Machine-learning estimates, not calculations

Crystal  Functional  Remark  Interfacial work of separation [J m⁻²]
Ba(110)/SrF2(111) interface  estimated r2SCAN+rVV10  this method failed a lab check: a work of adhesion's change between two substrates  0.37
P-3m1 SrMg2Sb2(0001) on P63mc CdS(10-10)  estimated r2SCAN+rVV10  -  0.79
Fm-3m Co2MnSn(111) on I4/mcm Ta2Ni(110)  estimated r2SCAN+rVV10  -  5.41
C2/m AlNbO4(001) on Pnnm OsP2(101)  estimated r2SCAN+rVV10  -  0.68
P-3m1 SnS2(0001) on P21/c ZnAs2(010)  estimated r2SCAN+rVV10  -  0.16
Pnma TiB(101) on Fm-3m NbC(100)  estimated r2SCAN+rVV10  -  3.51
ZrMo2O8(20-1) [C2/c]/GaSe(0001) [P-6m2] stack  estimated r2SCAN+rVV10  -  0.25
Ni3Si(111) [Pm-3m]/SrMg(100) [Pm-3m] stack  estimated r2SCAN+rVV10  -  2.38
Fm-3m CsF(100) on F-43m AlP(110)  estimated r2SCAN+rVV10  -  0.32
V(100) [Im-3m]/Ga(100) [Cmce] stack  estimated r2SCAN+rVV10  -  3.73
CoGe(001) [C2/m]/Ba2PbO4(001) [I4/mmm] stack  estimated r2SCAN+rVV10  this method failed a lab check: work of separation  1.76
ScTe(10-10) [P6_3/mmc]/Al(110) [Fm-3m] stack  estimated r2SCAN+rVV10  -  0.51
Fm-3m BaF2(111) on Fm-3m SnTe(100)  estimated r2SCAN+rVV10  -  0.28
YSi2(101) [I4_1/amd]/HoMg(100) [Pm-3m] stack  estimated r2SCAN+rVV10  -  2.71
Fm-3m DyH2(111) on Pm-3m PdCu3(100)  estimated r2SCAN+rVV10  -  2.47
PtGe(001) [Pnma]/MnAs(10-10) [P6_3/mmc] stack  estimated r2SCAN+rVV10  -  2.12
I4/mcm Mo2B(101) on I4/mmm Y2BiO2(103)  estimated r2SCAN+rVV10  -  2.24
InTe(100) [Fm-3m]/AlB2(10-12) [P6/mmm] stack  estimated r2SCAN+rVV10  -  0.93
Pa-3 PdAs2(100) on P4/nmm TaMoN(001)  estimated r2SCAN+rVV10  -  1.89
Pm-3m TmIn3(100) on I-42m Cu2CdGeTe4(001)  estimated r2SCAN+rVV10  this method failed a lab check: work of separation  1.43
Pm-3m Ti3InN(111) on P-6m2 WC(11-20)  estimated r2SCAN+rVV10  -  5.61
BaAg5(11-21) [P6/mmm]/TlCl(110) [Pm-3m] stack  estimated r2SCAN+rVV10  this method failed a lab check: work of separation  0.77
Pt2B(0001) [P6_3/mmc]/CuGaS2(110) [I-42d] stack  estimated r2SCAN+rVV10  this method failed a lab check: work of separation  1.58
Fe(110) [Im-3m]/PdCoO2(01-12) [R-3m] stack  estimated r2SCAN+rVV10  -  3.36